crystal & functional & remark & elastic modulus (E) [GPa] \\
\hline
non-crystalline SrBSnPO$_x$ (Sr:B:Sn:P = 54:19:16:11) & ML-r2SCAN+rVV10 & a learned potential made the glass & 58 \\
a-Ca–Ti–Al–W (78 at.% Ca, 12 at.% Ti, 7 at.% Al and 3 at.% W) & ML-r²SCAN & a learned potential made the glass; the modulus is about 15% above a fully relaxed glass's & 20.0 \\
non-crystalline B-Si-Y-Nb-O-N (cation ratio B:Si:Y:Nb = 38:28:19:15, N/(N+O) = 0.48) & ML-r2SCAN+rVV10 & a learned potential made the glass & 108 \\
amorphous Si86Al7Ba7 oxynitride with 23% N & ML-r2SCAN+rVV10 & a learned potential made the glass & 94 \\
non-crystalline YSiTiO$_x$ (Y:Si:Ti = 45:44:11) & ML-r2SCAN+rVV10 & a learned potential made the glass & 95 \\
glassy (PbO)0.518(Al2O3)0.176(HfO2)0.306 & ML-r2SCAN+rVV10 & a learned potential made the glass & 64 \\
non-crystalline La-B-Mg-O-N (cation ratio La:B:Mg = 60:34:6, N/(N+O) = 0.5) & ML-r2SCAN+rVV10 & a learned potential made the glass & 73 \\
non-crystalline zirconium tantalum oxide (Ta/(Zr+Ta) = 0.23) & ML-r2SCAN+rVV10 & a learned potential made the glass & 130 \\
non-crystalline W–Si–N (17 at.% W, 76 at.% Si and 7 at.% N, density 2.736 g/cm³) & ML-r2SCAN+rVV10 & a learned potential made the glass & 168 \\
non-crystalline BiNbTiO$_x$ (Bi:Nb:Ti = 58:30:12) & ML-r2SCAN+rVV10 & a learned potential made the glass & 60 \\
amorphous Hf71Ta24Al5 oxide & ML-r2SCAN+rVV10 & a learned potential made the glass & 138 \\
non-crystalline Fe–Nb–B (44 at.% Fe, 8 at.% Nb and 48 at.% B) & ML-r²SCAN & a learned potential made the glass; the modulus is about 15% above a fully relaxed glass's & 237 \\
non-crystalline Au–O–H (67 at.% Au, 7 at.% O and 26 at.% H, density 2.330 g/cm³) & ML-r2SCAN+rVV10 & a learned potential made the glass & 79 \\
a-Co–Mo–B (67 at.% Co, 16 at.% Mo and 17 at.% B) & ML-r²SCAN & a learned potential made the glass; the modulus is about 15% above a fully relaxed glass's & 184 \\
non-crystalline AlBaO$_x$ (Al:Ba = 64:36) & ML-r2SCAN+rVV10 & a learned potential made the glass & 70 \\
non-crystalline aluminum yttrium oxide (Al$_{0.81}$Y$_{0.19}$O$_{1.5}$) & ML-r2SCAN+rVV10 & a learned potential made the glass & 140 \\
non-crystalline SnGaInZnO$_x$ (Sn:Ga:In:Zn = 50:32:12:6) & ML-r2SCAN+rVV10 & a learned potential made the glass & 126 \\
non-crystalline AlTaZrO$_x$ (Al:Ta:Zr = 64:27:9) & ML-r2SCAN+rVV10 & a learned potential made the glass & 134 \\
amorphous La72Ti20Ni8 oxide & ML-r2SCAN+rVV10 & a learned potential made the glass & 85 \\
non-crystalline SnWKO$_x$ (Sn:W:K = 60:24:16) & ML-r2SCAN+rVV10 & a learned potential made the glass & 75 \\
a-Fe–Co–P (49 at.% Fe, 25 at.% Co and 26 at.% P) & ML-r²SCAN & a learned potential made the glass; the modulus is about 15% above a fully relaxed glass's & 159 \\
non-crystalline germanium silicon tin oxide (Ge$_{0.47}$Si$_{0.26}$Sn$_{0.27}$O$_2$) & ML-r2SCAN+rVV10 & a learned potential made the glass & 62 \\
amorphous Ti57Ga19Ge15Y9 oxide & ML-r2SCAN+rVV10 & a learned potential made the glass & 110 \\
amorphous Sb17Ge21Te62 & ML-r2SCAN+rVV10 & a learned potential made the glass & 22.4 \\
a-Ni–W–Nb–P (33 at.% Ni, 18 at.% W, 13 at.% Nb and 36 at.% P) & ML-r²SCAN & a learned potential made the glass; the modulus is about 15% above a fully relaxed glass's & 162 \\
non-crystalline As–Sb–Se (44 at.% As, 22 at.% Sb and 34 at.% Se) & ML-r2SCAN+rVV10 & a learned potential made the glass & 21.7 \\
non-crystalline HfAlMgO$_x$ (Hf:Al:Mg = 58:30:12) & ML-r2SCAN+rVV10 & a learned potential made the glass & 151 \\
non-crystalline GeBSiZrO$_x$ (Ge:B:Si:Zr = 61:20:15:4) & ML-r2SCAN+rVV10 & a learned potential made the glass & 44.1 \\
a-Fe–Mo–Si (54 at.% Fe, 15 at.% Mo and 31 at.% Si) & ML-r²SCAN & a learned potential made the glass; the modulus is about 15% above a fully relaxed glass's & 169 \\
non-crystalline HfAlLaO$_x$ (Hf:Al:La = 37:37:26) & ML-r2SCAN+rVV10 & a learned potential made the glass & 119 \\
non-crystalline Si-Y-O-N (cation ratio Si:Y = 80:20, N/(N+O) = 0.42) & ML-r2SCAN+rVV10 & a learned potential made the glass & 132 \\
non-crystalline Si-Zr-O-N (cation ratio Si:Zr = 74:26, N/(N+O) = 0.34) & ML-r2SCAN+rVV10 & a learned potential made the glass & 121 \\